Estimated by a model fitted to DFT

* tetragonal zirconium(IV) oxide in P4_2/nmc, migration of the I_O–V_O pair, charge state +1: estimated DFT (r2SCAN) migration barrier 3.68 eV